Surrogate-model predictions

{"compound": "Ca4As2O(101) (I4/mmm) covered by WC(10-10) (P-6m2)", "method": "ML-predicted r2SCAN+rVV10", "remark": "this method failed a lab check: work of separation", "interface separation energy [J/m²]": 1.57}
{"compound": "AlN(11-20) (P6_3mc) covered by Rb2PtC2(10-10) (P-3m1)", "method": "ML-predicted r2SCAN+rVV10", "interface separation energy [J/m²]": 0.43}
{"compound": "TbHg(100) (Pm-3m) covered by Nb5Se4(110) (I4/m)", "method": "ML-predicted r2SCAN+rVV10", "interface separation energy [J/m²]": 1.96}
{"compound": "Ta(110) on Fe2P-type Pd2Si(0001)", "method": "ML-predicted r2SCAN+rVV10", "remark": "this method has passed no lab check, and failed one on pairs that react", "work of interfacial separation per unit area [J/m²]": 4.08}
{"compound": "GaP(110) (F-43m) covered by SrTl(110) (Pm-3m)", "method": "ML-predicted r2SCAN+rVV10", "remark": "this method failed a lab check: work of separation", "interface separation energy [J/m²]": 1.4}
{"compound": "Pnma TiSi(110) on P63/mmc CrSb(0001)", "method": "ML-predicted r2SCAN+rVV10", "interface separation energy [J/m²]": 2.37}
{"compound": "NiAl(110) on TaN(10−10) (tungsten carbide type)", "method": "ML-predicted r2SCAN+rVV10", "remark": "this method has passed no lab check, and failed one on pairs that react", "work of interfacial separation per unit area [J/m²]": 1.82}
{"compound": "Mo2C(010) (Pbcn) covered by TiIr3(111) (Pm-3m)", "method": "ML-predicted r2SCAN+rVV10", "interface separation energy [J/m²]": 5.17}
{"compound": "LiPd(10-10) (P-6m2) covered by NbTe4(100) (P4/mcc)", "method": "ML-predicted r2SCAN+rVV10", "interface separation energy [J/m²]": 1.57}
{"compound": "Pbcn W2C(101) on I4/mmm MoSi2(101)", "method": "ML-predicted r2SCAN+rVV10", "interface separation energy [J/m²]": 3.99}
{"compound": "Sr2Nb2O7(010) (Cmc2_1) covered by GeTe(11-20) (R3m)", "method": "ML-predicted r2SCAN+rVV10", "interface separation energy [J/m²]": 0.35}
{"compound": "CdSe(10-10) (P6_3mc) covered by MnO2(101) (P4_2/mnm)", "method": "ML-predicted r2SCAN+rVV10", "interface separation energy [J/m²]": 0.81}
{"compound": "HoNiSb(110) (F-43m) covered by Cu3TaS4(110) (P-43m)", "method": "ML-predicted r2SCAN+rVV10", "interface separation energy [J/m²]": 1.26}
{"compound": "Fd-3m HfMo2(110) on F-43m ScNiSb(110)", "method": "ML-predicted r2SCAN+rVV10", "remark": "this method failed a lab check: work of separation", "interface separation energy [J/m²]": 3.13}
{"compound": "SrAg5(0001) (P6/mmm) covered by Pd2Si(11-21) (P-62m)", "method": "ML-predicted r2SCAN+rVV10", "interface separation energy [J/m²]": 2.32}
{"compound": "Pm-3n Mo3Si(111) on P-3m1 TiS2(0001)", "method": "ML-predicted r2SCAN+rVV10", "remark": "this method failed a lab check: work of separation", "interface separation energy [J/m²]": 2.53}
{"compound": "P6/mmm YCu5(11-21) on P6/mmm TiB2(10-11)", "method": "ML-predicted r2SCAN+rVV10", "interface separation energy [J/m²]": 3.47}
{"compound": "Li2O(111) (Fm-3m) covered by RbNdS2(10-14) (R-3m)", "method": "ML-predicted r2SCAN+rVV10", "interface separation energy [J/m²]": 0.4}
{"compound": "Au(111) (Fm-3m) covered by Zr5Te4(110) (I4/m)", "method": "ML-predicted r2SCAN+rVV10", "interface separation energy [J/m²]": 1.51}
{"compound": "NbGa3(001) (I4/mmm) covered by Mo2B(001) (I4/mcm)", "method": "ML-predicted r2SCAN+rVV10", "interface separation energy [J/m²]": 4.98}
{"compound": "Hf2Si(101) (I4/mcm) covered by ThP(100) (Fm-3m)", "method": "ML-predicted r2SCAN+rVV10", "interface separation energy [J/m²]": 2.36}
{"compound": "La2O3(0001) (P-3m1) covered by BiTi8O7(010) (Cmmm)", "method": "ML-predicted r2SCAN+rVV10", "remark": "this method failed a lab check: work of separation", "interface separation energy [J/m²]": 1.41}
{"compound": "NbO(100) (Pm-3m) covered by NbGe2(0001) (P6_222)", "method": "ML-predicted r2SCAN+rVV10", "interface separation energy [J/m²]": 3.7}
{"compound": "TiAl(110) (P4/mmm) covered by Tm(0001) (P6_3/mmc)", "method": "ML-predicted r2SCAN+rVV10", "interface separation energy [J/m²]": 2.72}
{"compound": "Sb2TeSe2(0001) (R3m) covered by MgO(100) (Fm-3m)", "method": "ML-predicted r2SCAN+rVV10", "interface separation energy [J/m²]": 0.32}
{"compound": "KHoS2(10-14) (R-3m) covered by Pd3B(010) (Pnma)", "method": "ML-predicted r2SCAN+rVV10", "remark": "this method failed a lab check: work of separation", "interface separation energy [J/m²]": 1.24}
{"compound": "P-62m Pd2Si(0001) on P42/mnm NiF2(110)", "method": "ML-predicted r2SCAN+rVV10", "remark": "this method failed a lab check: work of separation", "interface separation energy [J/m²]": 0.89}
{"compound": "Ga2AsP(112) (P-4m2) [zincblende (110)] covered by Ta3S2(010) (Aem2)", "method": "ML-predicted r2SCAN+rVV10", "remark": "this method failed a lab check: work of separation", "interface separation energy [J/m²]": 0.29}
{"compound": "PbCl2(100) (Pnma) covered by BaPd(010) (Cmcm)", "method": "ML-predicted r2SCAN+rVV10", "remark": "this method failed a lab check: work of separation", "interface separation energy [J/m²]": 0.85}
{"compound": "GeTe(100) (Fm-3m) covered by Sn(110) (I4_1/amd)", "method": "ML-predicted r2SCAN+rVV10", "remark": "this method failed a lab check: work of separation", "interface separation energy [J/m²]": 0.73}
{"compound": "Pm-3m LaCd(100) on R-3c InBO3(10-14)", "method": "ML-predicted r2SCAN+rVV10", "remark": "this method failed a lab check: work of separation", "interface separation energy [J/m²]": 2.7}
{"compound": "SrAg5(10-10) (P6/mmm) covered by DyH2(111) (Fm-3m)", "method": "ML-predicted r2SCAN+rVV10", "interface separation energy [J/m²]": 1.55}